Estimated by a model fitted to DFT

surrogate r2SCAN+rVV10 predicts that a film of lanthanum dihydride (111) on praseodymium oxytelluride (101) (remark: this method failed a lab check: work of separation) has a separation work of 0.7 J/m². surrogate r2SCAN+rVV10 gives a film of lanthanum antimonide (100) on barium selenide (100) (remark: this method failed a lab check: work of separation) a separation work of 1 J/m². surrogate r2SCAN+rVV10 gives a film of lithium(110) on platinum(100) a separation work of 4.2 J/m². surrogate r2SCAN+rVV10 gives Fm-3m Ag(111) on Pnma PtSi(100) a separation work of 2.2 J/m². surrogate r2SCAN+rVV10 gives a film of PtAl(100) on Pd7Se2(10-1) a separation work of 3 J/m². surrogate r2SCAN+rVV10 gives P42/mnm Ti2N(110) on I41/a NbO2(100) (remark: this method failed a lab check: work of separation) a separation work of 4.1 J/m². surrogate r2SCAN+rVV10 gives a film of gold(110) on YGe(010) a separation work of 2.8 J/m². surrogate r2SCAN+rVV10 gives a film of Cu3Au(100) on CuMnAs(100) a separation work of 2.6 J/m². surrogate r2SCAN+rVV10 gives a film of scandium aluminate (110) on disilicon dinitride oxide (010) a separation work of 2.9 J/m². surrogate r2SCAN+rVV10 gives a film of zirconium nitride (100) on YRh2(110) a separation work of 2.8 J/m². surrogate r2SCAN+rVV10 predicts that Pm-3n W(100) on P63/mmc Re(0001) has a separation work of 5.9 J/m². surrogate r2SCAN+rVV10 predicts that a film of Pd3S(001) on HoHg(100) has a separation work of 4 J/m². surrogate r2SCAN+rVV10 predicts that a film of titanium diboride (10-11) on rubidium oxide (111) (remark: this method failed a lab check: work of separation) has a separation work of 0.6 J/m². surrogate r2SCAN+rVV10 gives a film of samarium(0001) on TiGa3(101) a separation work of 2.8 J/m². surrogate r2SCAN+rVV10 gives a film of tungsten disilicide (101) on zirconium silicon selenide (001) a separation work of 0.5 J/m². surrogate r2SCAN+rVV10 gives a film of MgPd(111) on ScPt3(110) a separation work of 3.9 J/m².